Machine-learning estimates, not calculations

{"formula": "monoclinic HfO2", "sg": "P21/c", "case": "Mn on Hf's site next to interstitial O", "xc": "ML-estimated HSE06", "Eb (positive means attraction) for neutral pair from neutral constituents [eV]": 0.51}
{"formula": "InGaZnO4 (IGZO)", "sg": "P2/m", "case": "missing Ga atom next to a Ca substitutional on In (V_Ga–Ca_In), ordered alloy structure", "xc": "ML-estimated HSE06", "Eb (positive means attraction) for Ca_In (q = 0) + V_Ga (q = 0) → (Ca_In–V_Ga) (q = 0) [eV]": 0.98}
{"formula": "2H-tungsten diselenide", "case": "P substitutional on Se next to a Fe substitutional on W (P_Se–Fe_W)", "xc": "ML-predicted HSE06", "Eb (positive means attraction) for neutral pair from neutral constituents [eV]": 0.18}
{"formula": "C", "sg": "Fd-3m", "case": "Sb on C's site next to interstitial Co", "xc": "ML-predicted HSE06", "Eb (positive means attraction) for Sb_C (q = +1) + Co_i (q = 0) → (Sb_C–Co_i) (q = +1) [eV]": 0.14}
{"formula": "zinc-blende InP", "sg": "F-43m", "case": "S on P's site next to Si on P's site", "xc": "estimated HSE06", "Eb (positive means attraction) for S_P (q = +1) + Si_P (q = -1) → (S_P–Si_P) (q = 0) [eV]": 0.26}
{"formula": "HfZrO4", "sg": "Pc", "case": "vacancy of O next to interstitial F, an ordered alloy", "xc": "ML-estimated HSE06", "Eb (positive means attraction) for Fermi level in the middle of the gap [eV]": 1.62}
{"formula": "α-aluminium oxide", "sg": "R-3c", "case": "Be substitutional on Al next to a Be substitutional on Al (Be_Al–Be_Al)", "xc": "ML-estimated HSE06", "Eb (positive means attraction) for Be_Al (q = -1) + Be_Al (q = -1) → (Be_Al–Be_Al) (q = -2) [eV]": -0.5}
{"formula": "Si (silicon)", "case": "Mn at an interstitial site next to substitutional Bi (Mn_i–Bi_Si)", "xc": "estimated HSE06", "Eb (positive means attraction) for Bi_Si (q = +1) + Mn_i (q = +1) → (Bi_Si–Mn_i) (q = +2) [eV]": -0.16}
{"formula": "zircon-type hafnium orthosilicate", "case": "La substitutional on Hf next to a Cu substitutional on Si (La_Hf–Cu_Si)", "xc": "estimated HSE06", "Eb (positive means attraction) for neutral pair from neutral constituents [eV]": 0.75}
{"formula": "beta-gallia", "sg": "C2/m", "case": "interstitial Ga next to a Ti substitutional on Ga (Ga_i–Ti_Ga)", "xc": "ML-estimated HSE06", "Eb (positive means attraction) for Ti_Ga (q = +1) + Ga_i (q = +3) → (Ti_Ga–Ga_i) (q = +4) [eV]": -0.92}
{"formula": "monoclinic zirconium oxide", "case": "Nb substitutional on Zr next to a Li substitutional on Zr (Nb_Zr–Li_Zr)", "xc": "ML-HSE06", "Eb (positive means attraction) for neutral pair from neutral constituents [eV]": 3.11}
{"formula": "bixbyite In2O3", "sg": "Ia-3", "case": "interstitial Ni next to interstitial O", "xc": "surrogate HSE06", "Eb (positive means attraction) for Fermi level in the middle of the gap [eV]": 0.33}